Surrogate-model predictions

bixbyite Y2O3, first-neighbour pair formed by a single F atom replacing O and a single Co interstitial; surrogate HSE06; binding energy for F_O(+1) + Co_i(+1) → F_O–Co_i(+2): -0.19 eV
alpha-Al2O3 [R-3c], substitutional Ba on the Al site with Be at a site normally held by Al as its nearest neighbour; surrogate HSE06; binding energy for E_F pinned at the conduction band's bottom: 0.08 eV
bixbyite In2O3, nearest-neighbor pair of Cl replacing an O atom and Ca on the In site; estimated HSE06 (remark: shallow levels aren't counted); +1/0 charge-state transition energy above the VBM: 0.33 eV
4H-SiC [P63mc], P on Si's site next to interstitial Co; ML-estimated HSE06 (remark: shallow levels aren't counted); transition level above valence band (+3/+2): 0 eV
beta-Si3N4 [P63/m], S at a N site beside a Mg atom occupying a Si site; estimated HSE06; binding energy of the +1 complex: 1.55 eV
rock-salt MgO, Ba on Mg's site next to Zr on Mg's site; ML-predicted HSE06; binding energy of the complex formed via Ba_Mg(0) + Zr_Mg(+2) → Ba_Mg–Zr_Mg(+2): 0.12 eV
β-Ga2O3 [C2/m], first-neighbour pair formed by Mn occupying one Ga site and one S atom in place of a host O atom; ML-estimated HSE06 (remark: shallow levels aren't counted); energy of the +3/+2 transition above the valence band top: 1.38 eV
rutile GeO2, Ca on Ge's site next to Mg on Ge's site; ML-estimated HSE06 (remark: shallow levels aren't counted); -2/-3 level relative to the VBM: 2.08 eV
zircon (ZrSiO4), substitutional Al on the Zr site adjacent to an interstitial Ni atom; surrogate HSE06 (remark: shallow levels aren't counted); thermodynamic charge transition level (+3/+2) from the valence band: 0.13 eV
monoclinic HfO2 [P21/c], Ba_Hf-P_O complex; surrogate HSE06 (remark: shallow levels aren't counted); transition level below conduction band (-1/-3): 2.27 eV
sinoite (Si2N2O), Hf on Si's site next to S on N's site; estimated HSE06 (remark: shallow levels aren't counted); +1/-1 level, VBM-referenced: 4.63 eV
rutile TiO2, C occupying one O site paired with substitutional N on the O site at nearest-neighbour distance; ML-HSE06; charge-conserving binding energy for C_O(+6) + N_O(+2) → C_O–N_O(+8): 0.19 eV
Hf0.5Zr0.5O2 in hafnia's polar orthorhombic form, with Hf and Zr in alternate (001) planes, Mg replacing a Zr atom next to N in place of one O atom; surrogate HSE06; pair binding energy for a Fermi level at mid-gap: -0.61 eV
zinc-blende GaAs, complex of gallium at an arsenic site and titanium in place of one gallium atom; ML-predicted HSE06; pair binding energy at total charge 0: 0.81 eV
m-ZrO2, interstitial Ni atom paired with the Cu-on-Zr substitution at nearest-neighbour distance; ML-predicted HSE06; pair binding energy (Cu_Zr(-3) + Ni_i(+1) → Cu_Zr–Ni_i(-2)): 1.93 eV
alpha-quartz SiO2, substitutional aluminum on the silicon sublattice paired with a N_i interstitial; ML-predicted HSE06; binding energy in the neutral charge state: 3.07 eV
wurtzite ZnO, nearest-neighbor pair of nitrogen substituting for oxygen and carbon in place of one oxygen atom; ML-HSE06; binding energy when E_F lies at the conduction band's bottom: -0.04 eV
rhombohedral LaAlO3 [R-3c], nearest-neighbour pair of P on the La sublattice and Ni substituting for Al; ML-estimated HSE06 (remark: shallow levels aren't counted); +2/+1 transition level relative to the CBM (downward): 4.05 eV
zinc-blende ZnS, Ga at a site normally held by S immediately neighbouring a vacant S site; ML-estimated HSE06; energy gain upon Ga_S(-1) + v_S(0) → Ga_S–v_S(-1): 0.72 eV
ZnTe [F-43m], Ta(i) [+3], zinc-blende; ML-estimated r2SCAN; long-range migration barrier: 1.48 eV
zircon-type HfSiO4, In on the Si site paired with Ti substituting for Hf; ML-estimated HSE06 (remark: shallow levels aren't counted); ε(0/-1) referenced to the valence band edge: 0.85 eV
wurtzite GaN [P63mc], complex of the Mo-on-Ga substitution and a single As atom replacing Ga at nearest-neighbour separation; ML-HSE06; charge-conserving binding energy for As_Ga(+2) + Mo_Ga(+2) → As_Ga–Mo_Ga(+4): -1.6 eV
BN [F-43m], Pt on interstitial sites [+1], zinc-blende; ML-estimated r2SCAN; migration barrier: 1.23 eV
C [Fd-3m], O on C's site next to interstitial vanadium (V, which isn't a vacancy); ML-estimated HSE06 hybrid DFT; complex binding energy (energy released on pairing) for O$_{\mathrm{C}}^{-1}$ + vanadium$_{\mathrm{i}}^{0}$ → (O$_{\mathrm{C}}$-vanadium$_{\mathrm{i}}$)$^{-1}$: 5.53 eV
TaC, I_Ta bound to a nearest-neighbour Ta vacancy, rock-salt; surrogate r2SCAN; energy barrier for diffusion (excluding formation): 4.72 eV
Cu2O, Pd interstitial [+1], cuprite; ML-r2SCAN; migration energy: 0.56 eV
wurtzite AlN [P63mc], O atom at an interstitial site beside Li replacing an Al atom; estimated HSE06; binding energy (positive if they attract) (Fermi level at mid-gap): 0.84 eV
fluorite CeO2, single C atom replacing O next to the Ta-on-Ce substitution; estimated HSE06; binding energy of the -1 complex: 1.46 eV
alpha-Ge, zinc substituting for germanium next to a V_Ge vacancy; surrogate HSE06; binding energy (positive if they attract) (Zn_Ge(-2) + v_Ge(-1) → Zn_Ge–v_Ge(-3)): 0.52 eV
Si [Fd-3m], iron migration by the vacancy mechanism, diamond-cubic, on Si's site, paired with a vacancy of Si, charge -1; ML-predicted r2SCAN; migration barrier: 1.37 eV
rutile SnO2 [P42/mnm], substitutional As on the Sn sublattice paired with substitutional Si on the Sn sublattice; ML-predicted HSE06; binding energy (positive if they attract) (between neutral defects): 0.21 eV
InGaZnO4 [P2/m], Ba on In's site next to W on In's site, an ordered alloy; estimated HSE06 (remark: shallow levels aren't counted); position of the +2/+1 level above the VBM: 2.43 eV